Estimated by a model fitted to DFT

ZrC (100) [Fm-3m]/Zn3Mo2O9 (001) [P21/m]
functional: ML-predicted r2SCAN+rVV10
remark: this method failed a lab check: work of separation
separation work: 1.68 J m-2

I4/mcm Fe2B(001) on Fm-3m NbN(100)
functional: ML-predicted r2SCAN+rVV10
separation work: 2.88 J m-2

BaCu2Se2 (001) [Pnma]/Y6WO12 (10-11) [R-3]
functional: ML-predicted r2SCAN+rVV10
separation work: 1.63 J m-2

InBi (001) [P4/nmm]/Ti5Al2C3 (0001) [R-3m]
functional: ML-predicted r2SCAN+rVV10
separation work: 2.55 J m-2

R-3m Bi(0001) on Cmcm CaTi2O4(001)
functional: ML-predicted r2SCAN+rVV10
separation work: 0.91 J m-2

WTe2 (001) [Pmn21]/RbLuSe2 (0001) [R-3m]
functional: ML-predicted r2SCAN+rVV10
remark: this method failed a lab check: work of separation
separation work: 0.31 J m-2

Ir(111) on Sc-ended ScB2(0001) (aluminium diboride structure)
functional: ML-predicted r2SCAN+rVV10
remark: this method has passed no lab check, and failed one on pairs that react
ideal work of separation (W_sep): 5.14 J m-2

Zr5Te6 (11-20) [P-3m1]/TaSe3 (001) [P21/m]
functional: ML-predicted r2SCAN+rVV10
separation work: 1.12 J m-2

NdHg (110) [Pm-3m]/La (0001) [P63/mmc]
functional: ML-predicted r2SCAN+rVV10
separation work: 1.86 J m-2

Rh2P (111) [Fm-3m]/LaPb3 (100) [Pm-3m]
functional: ML-predicted r2SCAN+rVV10
separation work: 2.43 J m-2

V (110) [Im-3m]/CuAl (001) [C2/m]
functional: ML-predicted r2SCAN+rVV10
separation work: 3.97 J m-2

ScPO4 (100) [I41/amd]/ThO2 (111) [Fm-3m]
functional: ML-predicted r2SCAN+rVV10
separation work: 1 J m-2

Rh (100) [Fm-3m]/TaIrTe4 (001) [Pmn21]
functional: ML-predicted r2SCAN+rVV10
separation work: 1.85 J m-2

Bi2Se3 (0001) [R-3m]/RbHoS2 (0001) [R-3m]
functional: ML-predicted r2SCAN+rVV10
separation work: 0.25 J m-2

Im-3m Nb(111) on Fm-3m Au(110)
functional: ML-predicted r2SCAN+rVV10
separation work: 4.22 J m-2

Ni (111) [Fm-3m]/MnPS3 (001) [C2/m]
functional: ML-predicted r2SCAN+rVV10
remark: this method failed a lab check: work of separation
separation work: 1.32 J m-2